A fitted model's guesses for real and hypothetical materials (not calculations)

[ML-r2SCAN+rVV10] thorium oxyselenide (001) [P4/nmm] grown on magnesium oxide (100) [Fm3̄m] (remark: this method failed a lab check): work of separation W_sep = 0.4 J/m^2
[ML-r2SCAN+rVV10] a-InSnGaOx (In:Sn:Ga = 57:23:20) (remark: a learned potential made the glass): per-atom formation energy = -1.8 eV/atom
[ML-HSE06 + SOC] Si0.84375Ge0.15625/Zn0.875Mg0.125Se on Si0.59375Ge0.40625(001) (remark: this method failed a lab check): conduction band offset ΔE_c (positive if lower in Si₀.₈₄₃₇₅Ge₀.₁₅₆₂₅) = 0.4 eV
[ML-r2SCAN+rVV10] a-Sb₀.₆₁Se₀.₂₉Ge₀.₁ (remark: a learned potential made the glass): mass per unit volume = 5.7 g/cm3
[ML-r2SCAN+rVV10] tungsten monoboride (112) [I4₁/amd] grown on titanium(III) oxide (112̄0) [R3̄c], coincidence cell 2 (remark: this method failed a lab check): work of separation W_sep = 2.2 J/m^2
[ML-r2SCAN+rVV10] PZO (R3̄, rhombohedral) (remark: without LO-TO splitting): highest optical phonon frequency at Γ = 653 cm-1
[ML-r2SCAN+rVV10] BaHoTe₂F (Pmc2₁, orthorhombic): hole effective mass m_h* = 0.6 m₀
[ML-hybrid DFT (HSE06)] Al2Ga3AsS6 (P-4m2), Ga on Al's site (remark: further charges may be stable): (-/0) CTL above the VBM = 2.5 eV